Estimated by a model fitted to DFT

ML-predicted r²SCAN+rVV10 predicts that a P2_1/m TaSe3 (10-2)/P6_3/mmc TiSe (10-10) stack has a work of separation of 0.9 J/m².

ML-predicted r²SCAN+rVV10 gives a Pm-3n V3Ge (110)/Pm-3m Ni3Si (110) stack a work of separation of 5.56 J/m².

ML-predicted r²SCAN+rVV10 gives a Pnma Sr2Si (001)/P4_12_12 SiO2 (101) stack a work of separation of 2.89 J/m².

ML-predicted r²SCAN+rVV10 gives an I4/mmm TaNi2 (001)/R-3m Ti8C5 (01-12) stack a work of separation of 4.6 J/m².

ML-predicted r²SCAN+rVV10 gives a Be (0001)/orthorhombic perovskite-type NaTaO3 (010) stack (remark: this method failed a lab check: a work of adhesion's change between two substrates) a work of separation of 0.42 J/m².

ML-predicted r²SCAN+rVV10 gives a R-3m MoB2 (10-14)/P4/nmm Ta2Se (001) stack a work of separation of 0.78 J/m².

ML-predicted r²SCAN+rVV10 predicts that an I4/mmm TiH2 (112)/P3_121 Te (10-10) stack (remark: this method failed a lab check: work of separation) has a work of separation of 1.3 J/m².

ML-predicted r²SCAN+rVV10 gives a R-3m BaSiF6 (11-20)/R-3c AlF3 (0001) stack a work of separation of 0.64 J/m².